- monolayer PdSe2 on Y(0001): ML-r²SCAN+rVV10 unrelaxed separation energy per unit area 5.46 J/m2
- tetragonal Sr6Bi10Pb9Se30 in P4/mbm: ML-r²SCAN+rVV10 hole mass 0.55 m₀
- tetragonal MgHfZr6 in P4/mmm, (104) surface: ML-r2SCAN meta-GGA WF 4.08 eV
- tetragonal CaPtSn3 in I4mm: ML-r2SCAN meta-GGA plasma frequency ωp 4.17 eV